Machine-learning estimates, not calculations

Compound & Functional & Remark & Result \\
\hline
RuIn₃(101) (P4₂/mnm)/BaTiF₆(011̄2) (R3̄m) interface & ML-estimated r2SCAN+rVV10 & - & separation work 0.58 J/m2 \\
Hf(0001)/TiSi₂(111) (C49 structure) interface & ML-estimated r2SCAN+rVV10 & this method has passed no lab check, and failed one on pairs that react & ideal work of separation (W_sep) 3.79 J/m2 \\
Fm-3m Ir2P(100) on I-4 Zr3Te(110) & ML-estimated r2SCAN+rVV10 & - & separation work 6.25 J/m2 \\
C(0001) (P6₃/mmc)/Sr₂Nb₅O₉(001) (P4/mmm) interface & ML-estimated r2SCAN+rVV10 & - & separation work 0.9 J/m2 \\
CaZrO₃(100) (Pnma)/RbLaO₂(101̄4) (R3̄m) interface & ML-estimated r2SCAN+rVV10 & - & separation work 1 J/m2 \\
R-3c LaCuO3(01-12) on P42/nmc HgI2(001) & ML-estimated r2SCAN+rVV10 & this method failed a lab check: work of separation & separation work 0.47 J/m2 \\
P63/mcm Hf5Ge3(10-10) on Fd-3m ZrMo2(110) & ML-estimated r2SCAN+rVV10 & - & separation work 5.63 J/m2 \\
Y₅Si₃(0001) (P6₃/mcm)/MnPd(110) (P4/mmm) interface & ML-estimated r2SCAN+rVV10 & - & separation work 2.83 J/m2 \\
BaTiO₃(112̄0) (R3m)/TiCoSb(100) (F4̄3m) interface & ML-estimated r2SCAN+rVV10 & - & separation work 1.48 J/m2 \\
P42/mnm MoO2(101) on P63/mmc AgCoO2(0001) & ML-estimated r2SCAN+rVV10 & this method failed a lab check: work of separation & separation work 1.58 J/m2 \\
ZrSi(001) (Cmcm)/YNi₂(100) (Fd3̄m) interface & ML-estimated r2SCAN+rVV10 & - & separation work 3.06 J/m2 \\
P-3m1 SrMg2Bi2(0001) on I4/mmm KAgO(101) & ML-estimated r2SCAN+rVV10 & - & separation work 0.67 J/m2 \\